Surrogate-model predictions

At the estimated DFT-HSE06 level, Na on Hf's site next to Y on Hf's site in monoclinic HfO2 (P21/c) shows an E_bind for Fermi energy at the conduction band edge (positive = bound) of -0.56 eV.
At the ML-estimated DFT-HSE06 level, B on Si's site next to K on Si's site in 3C-SiC (F-43m) (remark: shallow levels aren't counted) shows a (0/-) thermodynamic transition level above the valence band edge of 1.03 eV.
According to ML-predicted DFT-r2SCAN, interstitial As (As_{i}) diffusion in tetragonal ZrO2 (triply positive) has a migration barrier of 1.93 eV.
According to surrogate DFT-HSE06, Be on Ga's site next to Sc on In's site in InGaZnO4 (P2/m) (an ordered alloy) (remark: shallow levels aren't counted) has a (+/0) thermodynamic transition level below the conduction band edge of 2.68 eV.
At the ML-predicted DFT-HSE06 level, a Cu–Ca defect pair (Cu_{Al}–Ca_{Al}) in alpha-Al2O3 shows an E_bind for Ca_{Al}[-] + Cu_{Al}[-] ⇌ (Ca_{Al}-Cu_{Al})[2-] (positive = bound) of -0.08 eV.
At the ML-predicted DFT-HSE06 level, a Fe–S defect pair (Fe_{i}–S_{Si}) in Si-I shows an E_bind for S_{Si}[+] + Fe_{i}[0] ⇌ (S_{Si}-Fe_{i})[+] (positive = bound) of 0.73 eV.
At the ML-estimated DFT-HSE06 level, a H–Fe defect pair (H_{i}–Fe_{i}) in wurtzite GaN (No. 186) shows an E_bind for neutral pair from neutral constituents (positive = bound) of 1.62 eV.
At the ML-predicted DFT-HSE06 level, Na on In's site next to Na on In's site in bixbyite In2O3 (Ia-3) shows an E_bind for Na_{In}[0] + Na_{In}[0] ⇌ (Na_{In}-Na_{In})[0] (positive = bound) of 1.79 eV.
At the estimated DFT-HSE06 level, interstitial H (H_{i}) diffusion in rhombohedral LiTaO3 (singly negative) shows a migration barrier of 0.77 eV.
At the estimated DFT-HSE06 level, interstitial Co next to interstitial Co in beta-Ga2O3 (C2/m) shows an E_bind for Co_{i}[+] + Co_{i}[2+] ⇌ (Co_{i}-Co_{i})[3+] (positive = bound) of -0.69 eV.
According to ML-predicted DFT-HSE06, an In–Fe defect pair (In_{Ga}–Fe_{Ga}) in ZB GaAs has an E_bind for Fermi energy at the conduction band edge (positive = bound) of 0.01 eV.
According to ML-estimated DFT-HSE06, a Ni–Cl defect pair (Ni_{i}–Cl_{O}) in cassiterite (SnO2) has an E_bind for neutral pair from neutral constituents (positive = bound) of 0.21 eV.
According to ML-predicted DFT-HSE06, a C–Cl defect pair (C_{i}–Cl_{O}) in alpha-SnO has an E_bind for Cl_{O}[+] + C_{i}[0] ⇌ (Cl_{O}-C_{i})[+] (positive = bound) of 0.12 eV.